Gd2TiMoO8 [I-4] | ML-r2SCAN shifted to the HSE06 gap | n⊥c (λ = 589 nm) 2.3
Mg6CdSnO8 [P4/mmm] | ML-r2SCAN shifted to the HSE06 gap | n⊥c (λ = 589 nm) 2.2
Bi25LaO39 [R3] | ML-r2SCAN+U shifted to the HSE06 gap | n⊥c (λ = 589 nm) 2.5
Fr3TlRu2O8 [P-3m1] | ML-r2SCAN shifted to the HSE06 gap | n⊥c (λ = 589 nm) 2.2
RbInPaF6 [P-31c] | ML-r2SCAN+rVV10 shifted to the HSE06 gap | n⊥c (λ = 589 nm) 1.6
Ba4Sb2S [I-42d] | ML-r2SCAN+rVV10 shifted to the HSE06 gap | n⊥c (λ = 589 nm) 3.6
EuAsO4 [I41/amd] | ML-r2SCAN shifted to the HSE06 gap | n⊥c (λ = 589 nm) 1.8
Mg2SiO4 [I-4] | ML-r2SCAN shifted to the HSE06 gap | n⊥c (λ = 589 nm) 1.6
Ag3Sr2I2Cl5 [I4/mmm] | ML-r2SCAN shifted to the HSE06 gap+SOC | n⊥c (λ = 589 nm) 2.0
Cs4RbTl3F8 [I-4] | ML-r2SCAN shifted to the HSE06 gap | n⊥c (λ = 589 nm) 1.7
Ba2SnO2S2 [I4/mmm] | ML-r2SCAN shifted to the HSE06 gap | n⊥c (λ = 589 nm) 2.3
LuAlCS [P63mc] | ML-r2SCAN shifted to the HSE06 gap | n⊥c (λ = 589 nm) 3.0
LiCdGaF6 [P42nm] | ML-r2SCAN shifted to the HSE06 gap | n⊥c (λ = 589 nm) 1.5
Sr6Si3GeO14 [I4/mmm] | ML-r2SCAN shifted to the HSE06 gap | n⊥c (λ = 589 nm) 1.8
LuGaCO [P63mc] | ML-r2SCAN shifted to the HSE06 gap | n⊥c (λ = 589 nm) 2.9
ZnNiCdF6 [P-31c] | ML-r2SCAN+U shifted to the HSE06 gap | n⊥c (λ = 589 nm) 1.6
K3BiV2O8 [P-3m1] | ML-r2SCAN shifted to the HSE06 gap+SOC | n⊥c (λ = 589 nm) 2.0
Na2Zr3Ni3Cl14 [P-4] | ML-r2SCAN shifted to the HSE06 gap | n⊥c (λ = 589 nm) 2.2
KTmS2 [R-3m] | ML-r2SCAN+rVV10 shifted to the HSE06 gap | n⊥c (λ = 589 nm) 2.3
SrCaZr2O6 [P63/mmc] | ML-r2SCAN shifted to the HSE06 gap | n⊥c (λ = 589 nm) 2.0
Be8SeS3O4 [P-4m2] | ML-r2SCAN shifted to the HSE06 gap | n⊥c (λ = 589 nm) 2.1
LiCa2AgGe2F12 [R3] | ML-r2SCAN shifted to the HSE06 gap | n⊥c (λ = 589 nm) 1.5
CuCrF6 [R-3] | ML-r2SCAN shifted to the HSE06 gap | n⊥c (λ = 589 nm) 2.4
RbPbAs [P63mc] | ML-r2SCAN shifted to the HSE06 gap+SOC | n⊥c (λ = 589 nm) 3.8
AsH2Br4N [R3m] | ML-r2SCAN+rVV10 shifted to the HSE06 gap | n⊥c (λ = 589 nm) 2.5
La2WCl8 [I4/mmm] | ML-r2SCAN+U shifted to the HSE06 gap | n⊥c (λ = 589 nm) 2.0
Na2TeCl6 [R-3] | ML-r2SCAN+rVV10 shifted to the HSE06 gap | n⊥c (λ = 589 nm) 2.1
CsIBr4 [I4/mcm] | ML-r2SCAN+rVV10 shifted to the HSE06 gap | n⊥c (λ = 589 nm) 2.2
KVMo2O8 [P-3m1] | ML-r2SCAN+U shifted to the HSE06 gap | n⊥c (λ = 589 nm) 2.0
RaCrF6 [R-3m] | ML-r2SCAN shifted to the HSE06 gap | n⊥c (λ = 589 nm) 1.6
FeIn2Te4 [I-42m] | ML-r2SCAN+rVV10 shifted to the HSE06 gap | n⊥c (λ = 589 nm) 3.5
KTlAl2Cl8 [R-3] | ML-r2SCAN+rVV10 shifted to the HSE06 gap | n⊥c (λ = 589 nm) 1.7